Machine-learning estimates, not calculations

{"compound": "cubic HfPdSn(110)/orthorhombic CaBr2(110) interface", "method": "ML-predicted r2SCAN+rVV10", "work of separation [J m-2]": 0.7}
{"compound": "cubic LaCd(110)/orthorhombic Ir2Si(001) interface", "method": "ML-predicted r2SCAN+rVV10", "work of separation [J m-2]": 3.6}
{"compound": "Fd-3m ZrW2(111) on P3121 BeF2(10-11)", "method": "ML-predicted r2SCAN+rVV10", "remark": "this method failed a lab check: work of separation", "work of separation [J m-2]": 1.2}
{"compound": "trigonal Mg3Nb6O11(0001)/cubic Na2O(110) interface", "method": "ML-predicted r2SCAN+rVV10", "work of separation [J m-2]": 1.7}
{"compound": "cubic HfRu(110)/tetragonal NbGa3(112) interface", "method": "ML-predicted r2SCAN+rVV10", "work of separation [J m-2]": 3.7}
{"compound": "tetragonal CoPt(001)/orthorhombic ZrSi(111) interface", "method": "ML-predicted r2SCAN+rVV10", "work of separation [J m-2]": 4.4}
{"compound": "Ga(010) on a MoC(10−10) substrate", "method": "ML-predicted r2SCAN+rVV10", "remark": "this method has passed no lab check, and failed one on pairs that react", "work of separation [J m-2]": 2.7}
{"compound": "Imm2 Cu2GeTe3(121) on P21/c MoO2(010)", "method": "ML-predicted r2SCAN+rVV10", "work of separation [J m-2]": 0.5}
{"compound": "Fm-3m Pd(100) on Pnna BiTaO4(010)", "method": "ML-predicted r2SCAN+rVV10", "remark": "this method failed a lab check: work of separation", "work of separation [J m-2]": 0.8}
{"compound": "Fm-3m Ir(100) on Fd-3m ScNi2(100)", "method": "ML-predicted r2SCAN+rVV10", "work of separation [J m-2]": 5}
{"compound": "cubic FeNi3(100)/cubic NaCl(100) interface", "method": "ML-predicted r2SCAN+rVV10", "remark": "this method failed a lab check: work of separation", "work of separation [J m-2]": 0.4}
{"compound": "Fm-3m Co(111) on I4/mmm Ba3In2O6(001)", "method": "ML-predicted r2SCAN+rVV10", "remark": "this method failed a lab check: work of separation", "work of separation [J m-2]": 0.9}
{"compound": "Ag(111) on Si3N4(10−10) (α-silicon nitride structure)", "method": "ML-predicted r2SCAN+rVV10", "remark": "this method failed its lab check", "work of separation [J m-2]": 1.3}
{"compound": "monoclinic ZnWO4(010)/cubic BeS(110) interface", "method": "ML-predicted r2SCAN+rVV10", "work of separation [J m-2]": 0.8}
{"compound": "cubic Mo3Al2C(100)/cubic CaO(100) interface", "method": "ML-predicted r2SCAN+rVV10", "remark": "this method failed a lab check: work of separation", "work of separation [J m-2]": 1.7}
{"compound": "Pm-3m LaSn3(100) on P-6m2 MoP(10-10)", "method": "ML-predicted r2SCAN+rVV10", "work of separation [J m-2]": 2}
{"compound": "cubic CaO(100)/tetragonal MgTa2O6(100) interface", "method": "ML-predicted r2SCAN+rVV10", "work of separation [J m-2]": 0.6}
{"compound": "cubic ZrC(100)/tetragonal Ni2B(101) interface", "method": "ML-predicted r2SCAN+rVV10", "work of separation [J m-2]": 3.5}
{"compound": "tetragonal FePt(001)/hexagonal TlInS2(10-10) interface", "method": "ML-predicted r2SCAN+rVV10", "remark": "this method failed a lab check: work of separation", "work of separation [J m-2]": 1.8}
{"compound": "F-43m GaP(100) on Fdd2 Sr3As4(010)", "method": "ML-predicted r2SCAN+rVV10", "work of separation [J m-2]": 1}
{"compound": "Pm-3m VTc(110) on Pm-3m Na3OCl(110)", "method": "ML-predicted r2SCAN+rVV10", "remark": "this method failed a lab check: work of separation", "work of separation [J m-2]": 0.5}
{"compound": "orthorhombic ZrPtGe(001)/cubic Co2FeSi(110) interface", "method": "ML-predicted r2SCAN+rVV10", "work of separation [J m-2]": 3.7}
{"compound": "Fm-3m TaN(100) on Fm-3m NdS(100)", "method": "ML-predicted r2SCAN+rVV10", "work of separation [J m-2]": 1.2}
{"compound": "Al(111) on BaO(001) (rock salt structure)", "method": "ML-predicted r2SCAN+rVV10", "remark": "this method failed a lab check: a work of adhesion's change between two substrates", "work of separation [J m-2]": 1.1}